{"compound": "monoclinic Sr3Be4Si4B4O21", "space_group": "Pc, No. 7", "method": "ML-r²SCAN", "remark": "without LO-TO splitting", "highest optical phonon frequency at Γ [cm⁻¹]": 1229}
{"compound": "1L tin monosulfide/Td-WTe2 interface", "method": "ML-r²SCAN+rVV10 with HSE06 band edges", "remark": "this method failed a lab check", "n-SBH [eV]": 1.59}
{"compound": "amorphous 37.3TiO2-35HfO2-13Al2O3-14.7SrO (mol%)", "method": "ML-r²SCAN", "remark": "a learned potential made the glass", "total dielectric constant (electronic + ionic)": 17.2}
{"compound": "tetragonal Y6Zr2TaInC3", "space_group": "P4/mmm, No. 123", "method": "ML-r²SCAN", "bulk modulus B_0 [GPa]": 92}
{"compound": "MgS0.3125Se0.6875/InP on InP(110)", "method": "ML-HSE06 + SOC", "remark": "this method failed a lab check", "conduction band discontinuity ΔE_c (positive if higher in InP) [eV]": -0.76}
{"compound": "monoclinic yttrium zirconium nitride (YZr5N4)", "space_group": "C2/m, No. 12", "system": "neutral missing nitrogen atom, N-rich conditions", "method": "ML-r²SCAN", "E_form [eV]": 4.07}
{"compound": "Cd(0001) on BaO(110) (rock salt structure)", "method": "ML-r²SCAN+rVV10 with HSE06 band edges", "n-SBH [eV]": 0.68}
{"compound": "rhombohedral cobalt molybdenum telluride (CoMoTe4)", "space_group": "R3m, No. 160", "method": "ML-r²SCAN", "bulk modulus B_0 [GPa]": 33.6}
{"compound": "Ga2AsP(110) contacted by vanadium disilicide", "method": "ML-r²SCAN with HSE06 band edges", "remark": "this method failed a lab check", "n-SBH [eV]": 1.03}
{"compound": "triclinic Na3Ac2Er3Ge8O25", "space_group": "P-1, No. 2", "method": "ML-HSE06, on the structure from r²SCANh", "optical dielectric constant ε_∞ calculated with HSE06": 3.05}
{"compound": "NiAg on amorphous zirconia", "method": "ML-r²SCAN", "remark": "a learned potential made the glass", "work of adhesion W_ad for rigid separation [J/m²]": 0.70}
{"compound": "oxygen in rhodium at 800 K", "method": "ML-r²SCAN", "free energy of grain boundary segregation [eV]": -1.13}